Output of a DFT surrogate for known or invented materials:

| crystal | method | remark | unrelaxed work of separation [J/m²] |
|---|---|---|---|
| interface between Au3Ta and Al2O3, interfacial oxygen 4.5 nm⁻² | ML-r2SCAN | a learned potential made the glass | 2.5 |
| interface between crystalline OsCu and ZrO2 | ML-r2SCAN | a learned potential made the glass | 1.6 |
| interface between largely disordered Ru3Ba and ZrO2 | ML-r2SCAN | a learned potential made the glass | 3.0 |
| interface between crystalline TaReN2 and HfO2, interfacial oxygen 7 nm⁻² | ML-r2SCAN | a learned potential made the glass | 4.2 |
| Os on amorphous ZrO2 with 7 O/nm² between them | ML-r2SCAN | a learned potential made the glass | 2.0 |
| Hf3W on amorphous SiO2 | ML-r2SCAN | a learned potential made the glass | 3.3 |
| interface between Nb3Ag and ZrO2 | ML-r2SCAN | a learned potential made the glass | 1.8 |
| interface between InIr and ZrO2 | ML-r2SCAN | a learned potential made the glass | 0.8 |
| LuRe on amorphous Al2O3 | ML-r2SCAN | a learned potential made the glass | 3.2 |
| interface between crystalline NbTaN2 and HfO2 | ML-r2SCAN | a learned potential made the glass | 1.5 |
| interface between Cu3Ru and Al2O3 | ML-r2SCAN | a learned potential made the glass | 1.2 |
| Re3Ru on amorphous SiO2 | ML-r2SCAN | a learned potential made the glass | 1.1 |
| interface between Ca3Nb and HfO2 | ML-r2SCAN | a learned potential made the glass | 3.0 |
| interface between crystalline PtTc and Al2O3, interfacial oxygen 4.5 nm⁻² | ML-r2SCAN | a learned potential made the glass | 1.8 |
| interface between crystalline NbTc and HfO2 | ML-r2SCAN | a learned potential made the glass | 2.8 |
| interface between W3Bi and HfO2 | ML-r2SCAN | a learned potential made the glass | 0.4 |
| interface between Pb3Ba and ZrO2, interfacial oxygen 2 nm⁻² | ML-r2SCAN | a learned potential made the glass | 2.1 |
| IrRh on amorphous ZrO2 | ML-r2SCAN | a learned potential made the glass | 1.8 |
| AlPd on amorphous SiO2 | ML-r2SCAN | a learned potential made the glass | 0.5 |
| interface between IrMo and ZrO2 | ML-r2SCAN | a learned potential made the glass | 3.0 |
| crystalline IrTc on amorphous ZrO2 | ML-r2SCAN | a learned potential made the glass | 2.2 |
| interface between crystalline Nb3GaN4 and HfO2 | ML-r2SCAN | a learned potential made the glass | 1.8 |
| interface between Ni3Re and SiO2 | ML-r2SCAN | a learned potential made the glass | 0.7 |
| crystalline NbAlN2 on amorphous ZrO2 | ML-r2SCAN | a learned potential made the glass | 3.1 |